Approximate values from a learned model (not calculations):

## AlNaCs2P2 [Ibam]
ML-r2SCAN+rVV10 results
effective mass of a hole (m*_h): 1.47 m_0

## La3TiPd2 [Pm-3m]
ML-DFT (r2SCAN) results
incompressibility: 60 GPa

## Cd2BiTlCl6 [R-3]
ML-r2SCAN+rVV10 results
effective mass of a hole (m*_h): 1.65 m_0

## VCo2Se3 [P2_1/m]
ML-DFT (r2SCAN) results
enthalpy of formation: -0.49 eV atom⁻¹

## Ti [P6_3/mmc], dilute limit of P doping
ML-DFT (r2SCAN) results
enthalpy of dissolution of the solute from its elemental form: -1.82 eV

## P2ZnSiS4 [Pmn2_1], sulfur vacancy (VS)
ML-DD-RSH-CAM results
remark: further charges may be stable
acceptor level (0/−) above E_v: 2.29 eV

## BiPtTi [R-3m]
ML-r2SCAN+rVV10 results
predicted band gap: 0.00 eV

## Cu9Mn2As [P-1]
ML-DFT (r2SCAN) results
ħω_p: 3.60 eV

## amorphous Al52Ta48 oxide
ML-r2SCAN with HSE06's shift results
remark: a learned potential made the glass; this method failed a lab check
predicted optical band gap E_g from the Tauc plot: 4.89 eV

## Ga in contact with 6H-SiC (0001)
ML-DFT (r2SCAN) results
specific interface energy γ_i: 1.46 J m⁻²

## Bi3(SO6)(BO3) [P63], (11-20) surface, from the bulk band edges
ML-DFT (r2SCAN) results
valence band maximum below the vacuum level: 6.20 eV

## Al2Zn4O7 [P6_3/mmc]
ML-HSE06, on the structure from r2SCAN results
electronic contribution to the relative permittivity at the HSE06 level: 3.25